Source of all values: a machine-learned model estimating the named method's output, not calculations or measurements. Some random noise has been added.

As for a pair of adjacent defects in CdTe comprising an interstitial Zr atom and a single Ni atom replacing Cd, the neutral-state binding energy with estimated HSE06 comes out at 2.3 eV.
Property: pair stabilization energy (energy saved by combining two neutral defects into a neutral complex); system: one Nb atom in place of a host W atom and the Mo adatom on neighbouring sites in monolayer WS2; estimated HSE06 value: 1.4 eV.
For monolayer WS2 containing substitutional C on the S site and a single Nb atom replacing W as nearest neighbours, the pairing energy (isolated neutral defects minus neutral pair, positive if bound) at the estimated HSE06 level of theory is about 0.23 eV.
In estimated HSE06, the neutral complex binding energy associated with substitutional Na on the Mg site adjacent to substitutional vanadium on the Mg site in rock-salt MgO is about 5.3 eV.
